According to ML-r2SCAN+rVV10, MgAg₂BiSb [P4/nmm, #129] has a TD of 173 K. At the ML-DFT-r2SCAN level, Rb₃H₃As₂O₈ [P1, #1] shows a TD of 242 K. At the ML-DFT-r2SCAN level, Y4Mg2Ni9Ge9 [C2/m] shows a TD of 385 K. According to ML-r2SCAN+U, BeNiTi(PO₄)₃ [R3c, #161] has a TD of 603 K. At the ML-DFT-r2SCAN level, Mn2Fe3NiRh18 [P-6m2] shows a TD of 436 K. According to ML-r2SCAN+rVV10, Ba₂Ti₃AlSb₄ [R-3m, #166] has a TD of 250 K. According to ML-DFT-r2SCAN, Sr₂Ti₂SbPOF₂ [I4mm, #107] has a TD of 384 K. According to ML-DFT-r2SCAN, TiTcRhGe [F-43m, #216] has a TD of 482 K. At the ML-DFT-r2SCAN level, AlZn₂Cr₈SiN₄ [Cccm, #66] shows a TD of 614 K. At the ML-r2SCAN+rVV10 level, C6H16N2O10Te2V2 [P-1] shows a TD of 337 K. At the ML-r2SCAN+rVV10 level, palladium diarsenide (PdAs₂) [P6₃mc, #186] shows a TD of 309 K. According to ML-r2SCAN+U, PdScF₆ [P-1, #2] has a TD of 326 K. At the ML-DFT-r2SCAN level, Sr₂Ir₂Zn₃ [C2/m, #12] shows a TD of 226 K. At the ML-DFT-r2SCAN level, Rh₃CoGa₄ [Pm, #6] shows a TD of 373 K. At the ML-r2SCAN+U level, Ba₂Ta₃Al₃Co₂O₁₅ [R-3c, #167] shows a TD of 476 K. At the ML-r2SCAN+U+rVV10 level, Mg(NH3)2C2O4 [C2/c] shows a TD of 383 K. According to ML-DFT-r2SCAN, Ag₅P [Amm2, #38] has a TD of 195 K. At the ML-DFT-r2SCAN level, Pd₂Cu₃Zn₄ [C2/m, #12] shows a TD of 305 K. At the ML-r2SCAN+rVV10 level, La₃CoTe₃S₂ [C222, #21] shows a TD of 244 K. According to ML-r2SCAN+rVV10, C₄H₂₁YO₆ [P4₃32, #212] has a TD of 387 K. According to ML-DFT-r2SCAN, La₃RhAl₃Si₂ [P4₁2₁2, #92] has a TD of 341 K. At the ML-DFT-r2SCAN level, Ti₂TaTl [Fm-3m, #225] shows a TD of 273 K. At the ML-DFT-r2SCAN level, Nb6ZnIn [Cmmm] shows a TD of 327 K. At the ML-DFT-r2SCAN level, Pd₆PH₃ [Pmma, #51] shows a TD of 287 K.